## ZnBe7Si8N16 [P1]
ML-DFT (r2SCAN) results
conduction-band effective mass: 0.58 m₀

## Zn2In6Ge3Te5 [I-42m]
ML-r2SCAN+rVV10 results
conduction-band effective mass: 0.060 m₀

## NaPuO2 [R-3m]
ML-DFT (r2SCAN) results
conduction-band effective mass: 5.7 m₀

## Pb2NiF6 [I4/mmm]
ML-r2SCAN+U+rVV10 results
conduction-band effective mass: 0.93 m₀

## ZnSiS3 [C222_1]
ML-r2SCAN+rVV10 results
conduction-band effective mass: 0.57 m₀

## Fr2PbCl6 [Fm-3m]
ML-r2SCAN+rVV10 results
conduction-band effective mass: 0.56 m₀

## Pb17H16N2O [P1]
ML-r2SCAN+rVV10 results
conduction-band effective mass: 0.42 m₀

## Fr3Sn2Br7 [I4/mmm]
ML-r2SCAN+rVV10 results
conduction-band effective mass: 0.243 m₀

## NaAcTe2 [R-3m]
ML-r2SCAN+rVV10 results
conduction-band effective mass: 0.46 m₀

## BaAgVS4 [P21/m]
ML-r2SCAN+rVV10 results
conduction-band effective mass: 2.9 m₀

## TlAg3S2 [Pbcn]
ML-DFT (r2SCAN) results
conduction-band effective mass: 0.38 m₀

## Nb4FeOs3Sb4 [P-43m]
ML-DFT (r2SCAN) results
conduction-band effective mass: 0.39 m₀